Surrogate-model predictions

Q: What does ML-HSE06 give for Na on Al's site next to Si on Al's site in α-Al2O3 (remark: shallow levels aren't counted)?
A: The ε(-1/-3) referenced to the valence band edge is 7.71 eV.

Task: estimate the ML-HSE06 result for interstitial H beside Te replacing a N atom in 2H-AlN (remark: shallow levels aren't counted).
Answer: transition level for +2/0 relative to the VBM 2.67 eV

Q: What does surrogate HSE06 give for Pd at a site normally held by Si next to the Re-on-Si substitution in 4H-SiC?
A: The reaction energy gain for Pd_Si(0) + Re_Si(+2) → Pd_Si–Re_Si(+2) is 0.63 eV.

Task: estimate the estimated HSE06 result for Al migration by the interstitial mechanism in InGaZnO4 [P2/m] (ordered crystalline, charge +1).
Answer: migration energy 1.16 eV

Task: estimate the surrogate HSE06 result for Br on N's site next to interstitial Mn in hexagonal GaN.
Answer: binding energy with the Fermi level at mid-gap -0.78 eV

Q: What does ML-HSE06 give for a Mn_i interstitial beside Ti replacing a Hf atom in monoclinic HfO2?
A: The Fermi-level-dependent binding energy at the host's own trapped hole's level is 0.58 eV.

Task: estimate the ML-predicted HSE06 result for the nearest-neighbour configuration of a single Li interstitial and an interstitial Li atom in monoclinic ZrO2 (remark: shallow levels aren't counted).
Answer: +2/0 charge-state transition energy above the VBM 4.78 eV

Task: estimate the ML-estimated HSE06 result for the first-neighbour pair formed by the Ni interstitial and one N atom in an interstitial position in diamond cubic Si [Fd-3m].
Answer: binding energy at E_F = the conduction band's bottom 0.86 eV

Q: What does ML-predicted HSE06 give for N on the B sublattice with Ni on the B sublattice as its nearest neighbour in h-BN [P63/mmc] (remark: shallow levels aren't counted)?
A: The -2/-3 thermodynamic level (from VBM) is 5.42 eV.

Task: estimate the ML-predicted r2SCAN result for Au atom at an interstitial site, q = -1 in YF3 [Pnma] (orthorhombic).
Answer: migration energy 1.05 eV

Q: What does ML-HSE06 give for substitutional Ga on the Zr site with Li at a site normally held by Zr as its nearest neighbour in zircon, ZrSiO4 (remark: shallow levels aren't counted)?
A: The 0/-1 thermodynamic level (from VBM) is 0.9 eV.

Task: estimate the ML-predicted HSE06 result for C substituting for Si as a nearest neighbour of one N atom in an interstitial position in low quartz (SiO2) (remark: shallow levels aren't counted).
Answer: energy of the 0/-1 transition below the conduction band bottom 3.78 eV

Q: What does surrogate HSE06 give for In on Hf's site next to Y on Hf's site in Hf0.5Zr0.5O2 in hafnia's polar orthorhombic form, with Hf and Zr in alternate (001) planes (remark: shallow levels aren't counted)?
A: The transition level above valence band (+1/0) is 0.52 eV.

Q: What does surrogate HSE06 give for mobile interstitial Mo with charge +2 in GeO2 (α-quartz)?
A: The long-range migration barrier is 1.26 eV.

Task: estimate the ML-estimated HSE06 result for a nearest-neighbor pair of a V_C vacancy and selenium substituting for carbon in diamond (C).
Answer: stabilization energy of the pair in Se_C(+2) + v_C(-1) → Se_C–v_C(+1) 7.69 eV

Q: What does ML-estimated HSE06 give for a complex of Sr occupying one Ga site and the Ga monovacancy at nearest-neighbour separation in β-Ga2O3 (remark: shallow levels aren't counted)?
A: The -2/-3 ionization level above the VBM is 2.51 eV.